Machine-learning estimates, not calculations

## α-Al2O3, lithium replacing an aluminum atom paired with titanium at an aluminum site
estimated HSE06 results
remark: shallow levels aren't counted
0/-1 level relative to the VBM: 1.02 eV

## zinc-blende BAs, Mn-on-B substitution as a nearest neighbour of the K-on-B substitution
ML-predicted HSE06 results
binding energy with pair and constituents neutral: 0.45 eV

## low quartz (SiO2), complex of Ba in place of one Si atom and Be on the Si site
estimated HSE06 results
binding energy (attraction positive) for Ba_Si(-1) + Be_Si(-2) → Ba_Si–Be_Si(-3): -0.1 eV

## GaAs (space group F-43m), tungsten migration by the interstitial mechanism, zinc-blende, charge +1
ML-r2SCAN results
migration enthalpy: 1.11 eV

## 4H-SiC (space group P63mc), substitutional In on the C site with one P atom in place of a host C atom as its nearest neighbour
ML-estimated HSE06 results
remark: shallow levels aren't counted
+3/+2 level, VBM-referenced: 0.02 eV

## GeO2 (space group P3121), interstitially diffusing Mn in charge state +3, α-quartz
ML-predicted r2SCAN results
migration barrier: 0.41 eV

## InGaZnO4 (space group P2/m), Mg on Zn's site next to interstitial Fe, an ordered alloy
estimated HSE06 results
remark: shallow levels aren't counted
+4/+3 level relative to the VBM: 0 eV

## beta-Si3N4 (space group P63/m), nearest-neighbour configuration of Na at an interstitial site and the C-on-N substitution
ML-predicted HSE06 results
binding energy at E_F = the valence band's top: -0.63 eV

## beta-Ga2O3, Fe in place of one Ga atom next to substitutional Ti on the Ga sublattice
ML-estimated HSE06 results
remark: shallow levels aren't counted
transition level above valence band (0/-1): 4.04 eV

## anatase TiO2, 1NN complex of a single Be atom replacing Ti with substitutional Ga on the Ti site
estimated HSE06 results
remark: shallow levels aren't counted
E(0/-1) − E_VBM: 0.98 eV

## ferroelectric orthorhombic HfO2, complex of F on the O site and a C interstitial
ML-HSE06 results
remark: shallow levels aren't counted
E(+1/-1) − E_VBM: 3.47 eV

## bulk hexagonal BN, complex of P at a N site and a Sr atom occupying a B site
ML-HSE06 results
Fermi-level-dependent binding energy at the conduction band's bottom: 0.92 eV

## silicon, single Sn atom replacing Si immediately neighbouring the Ca_Si substitutional defect
estimated HSE06 results
remark: shallow levels aren't counted
transition level above valence band (0/-1): 0.88 eV

## wurtzite AlN, Li on Al's site next to Te on N's site
ML-HSE06 results
energy released by the reaction Li_Al(0) + Te_N(+1) → Li_Al–Te_N(+1): 3.54 eV

## hexagonal La2O3 (space group P-3m1), O vacancy beside Cl on the O site
ML-HSE06 results
remark: shallow levels aren't counted
ε(-2/-3) referenced to the valence band edge: 5.14 eV

## monoclinic ZrO2 (space group P21/c), Sn on Zr's site next to interstitial Li
ML-predicted HSE06 results
remark: shallow levels aren't counted
(+1/-1) level measured from the valence band maximum: 3.97 eV

## zinc-blende CdTe, +3 state of Co_i
estimated HSE06 results
migration barrier: 0.83 eV

## wurtzite GaN, empty Ga lattice site immediately neighbouring a single Cu interstitial
ML-estimated HSE06 results
binding energy (positive if they attract) (v_Ga(-1) + Cu_i(+1) → v_Ga–Cu_i(0)): 3.58 eV

## ZrSiO4, C_int(+4), zircon-type
ML-estimated r2SCAN results
rate-limiting migration barrier: 1.92 eV

## rock-salt MgO, single Be atom replacing Mg next to In at a site normally held by Mg
surrogate HSE06 results
energy released by the reaction Be_Mg(-1) + In_Mg(0) → Be_Mg–In_Mg(-1): 0.84 eV

## rhombohedral LaAlO3 (space group R-3c), one Sc atom in place of a host Al atom as a nearest neighbour of C on the La sublattice
estimated HSE06 results
remark: shallow levels aren't counted
transition level for +3/+2 relative to the VBM: 0.3 eV

## zinc-blende AlAs (space group F-43m), P-on-Al substitution adjacent to Zn occupying one Al site
ML-HSE06 results
binding energy associated with P_Al(0) + Zn_Al(-1) → P_Al–Zn_Al(-1): 0.13 eV

## Hf0.5Zr0.5O2 in hafnia's polar orthorhombic form, with Hf and Zr in alternate (001) planes, W in place of one Hf atom next to Zn replacing a Zr atom
surrogate HSE06 results
binding energy of the -3 complex: -0.05 eV

## zinc-blende ZnS, 1NN complex of one Ni atom in an interstitial position with a single Ni atom replacing Zn
ML-predicted HSE06 results
stabilization energy of the pair in Ni_Zn(0) + Ni_i(0) → Ni_Zn–Ni_i(0): 0.48 eV